# Machine-learning estimates (not calculations)

ML-r2SCAN+rVV10 run on CsYSe₄ in No. 125 finished: predicted smallest valence-to-conduction band separation at the same k-point = 1.61 eV
ML-HSE06 run on Ba4Th3O10 in Pbca finished: predicted smallest valence-to-conduction band separation at the same k-point = 5.19 eV
ML-HSE06 run on Nb₃SeI₇ in No. 12 finished: predicted smallest valence-to-conduction band separation at the same k-point = 1.15 eV
ML-HSE06 run on La₁₆H₂₈GeN₂O₁₀S₄ in No. 2 finished: predicted smallest valence-to-conduction band separation at the same k-point = 3.03 eV
ML-HSE06 run on CaNiO₂ in No. 166 finished: predicted smallest valence-to-conduction band separation at the same k-point = 4.94 eV
ML-HSEsol run on RhP₂O₂N₃ in No. 80 finished: predicted smallest valence-to-conduction band separation at the same k-point = 3.64 eV
ML-r2SCAN run on Mg₆CoSnH₁₅Ir₃ in No. 146 finished: predicted smallest valence-to-conduction band separation at the same k-point = 0.98 eV
ML-HSE06 run on Lu₂SiAt₂ in No. 164 finished: predicted smallest valence-to-conduction band separation at the same k-point = 0.83 eV
ML-r2SCAN+U run on ZnPF6 in Fm-3m finished: predicted smallest valence-to-conduction band separation at the same k-point = 1.28 eV
ML-HSE06 run on ScAs₂ in No. 14 finished: predicted smallest valence-to-conduction band separation at the same k-point = 0.79 eV
ML-HSE06 run on C₁₀H₄O₄Pb in No. 2 finished: predicted smallest valence-to-conduction band separation at the same k-point = 3.91 eV
ML-r2SCAN+rVV10 run on CdHI in No. 5 finished: predicted smallest valence-to-conduction band separation at the same k-point = 2.81 eV